Estimates for ideal, clean interfaces

{"compound": "GaGeTe(0001) covered by Ti(0001)", "method": "surrogate r²SCAN+rVV10", "remark": "this method failed a lab check: work of separation", "work of interfacial separation [J/m^2]": 1.7}
{"compound": "ScTe(10-11) covered by Pd(110)", "method": "surrogate r²SCAN+rVV10", "work of interfacial separation [J/m^2]": 3.8}